According to ML-r2SCAN+rVV10, monolayer MoSi2N4 on PdBi2 has an unrelaxed separation energy per unit area of 0.3 J/m2.

According to ML-r2SCAN+rVV10, titanium diselenide/1L MoSSe (Se side down) has an unrelaxed separation energy per unit area of 0.3 J/m2.

According to ML-r2SCAN+rVV10, nickel monoaluminide (110)/1L germanium selenide has an unrelaxed separation energy per unit area of 1.5 J/m2.